Surrogate-model predictions

compound; case; functional; migration barrier [eV]
corundum aluminium oxide; diffusion of the Fe(Al)-V(Al) complex, -2 charge state; surrogate r²SCAN; 2.56
garnet Y3Al5O12; diffusion of the As(O)-V(O) complex, +1 charge state; ML-estimated r²SCAN; 2.41
4H-carborundum; In interstitial migration, +1 charge state; ML-HSE; 2.26
hexagonal lanthanum(III) oxide; Zr interstitial migration, +2 charge state; ML-r²SCAN; 1.47